Values estimated by a neural network for possibly hypothetical materials

| compound | symmetry | case | functional | remark | result |
|---|---|---|---|---|---|
| YNi/GaP (001) interface | - | - | ML-r2SCAN with HSE06 band edges | this method failed a lab check | barrier height Φ_Bn 0.93 eV |
| orthorhombic TlMnScSe3 | Cmcm, No. 63 | (010) surface | ML-r2SCAN+rVV10 | - | surface energy 0.28 J/m2 |
| glassy Ga2O3-ZnO (43.8 mol% ZnO, balance Ga2O3) | - | - | ML-r2SCAN+rVV10 | a learned potential made the glass | formation energy E_f -1.90 eV/atom |
| Cu (111) on tetragonal zirconia-structured ZrO2 (101) | - | - | ML-r2SCAN+rVV10 with HSE06 band edges | - | barrier height Φ_Bn 1.67 eV |